About these data: all values are estimated by a machine-learned model of the named method and are neither calculated nor measured. Some random noise has been added.

For the interface segregation energy of an interface between GdSi and Si(110) containing a single Li interstitial (remark: an idealized interface), surrogate r2SCAN yields -0.1 eV.
With the surrogate r2SCAN functional, the interface segregation energy (referenced to the dopant inside the semiconductor, negative if the best interface site attracts it) for an extra Mn atom between lattice sites in the interfacial region of Sr$_{5}$Ge$_{3}$/Si(110) (remark: an idealized interface) works out to -1.45 eV.
Going by surrogate r2SCAN, the segregation energy per dopant atom for an interface between Cu and Ge(110) containing the W_i defect (remark: an idealized interface) should be about -2.6 eV.
Question: For Te at a site normally held by Si at the Ni$_{2}$Ga$_{3}$ (relaxed from COD 7221118)/Si(110) interface (remark: an idealized interface), what is the segregation energy (minimum dopant energy over interface sites minus its energy within the semiconductor) in surrogate r2SCAN? Answer: -1.86 eV.
For the Hf$_{2}$Au/Si(110) interface with interstitial Li (remark: an idealized interface), surrogate r2SCAN gives the interfacial dopant segregation energy as about -0.63 eV.
The dopant segregation energy that surrogate r2SCAN assigns to a substitutional Sb atom at the Si(100) face beneath a layer of amorphous Ta$_{0.7}$La$_{0.3}$O$_{2.2}$ (remark: an idealized interface; a learned potential made the glass) is -0.4 eV.
As for the Mo interstitial at the buried interface of Cu-covered Si(100) (remark: an idealized interface), the interface segregation energy (referenced to the dopant inside the semiconductor, negative if the best interface site attracts it) with surrogate r2SCAN comes out at -1.48 eV.
For interstitial Cu where Al meets Si(110) (remark: an idealized interface), the surrogate r2SCAN dopant segregation energy is -1.9 eV.
Modelling Sn at a site normally held by Si in the interfacial region of amorphous Si$_{0.6}$Ca$_{0.4}$O$_{1.16}$N$_{0.29}$/SiGe(100) (remark: an idealized interface; a learned potential made the glass) with surrogate r2SCAN, one finds that the interface segregation energy is 0.2 eV.
For P at a site normally held by Si at the buried interface of CuAl (relaxed from COD 9017528)-covered Si(100) (remark: an idealized interface), the surrogate r2SCAN interfacial segregation energy is about -0.7 eV.
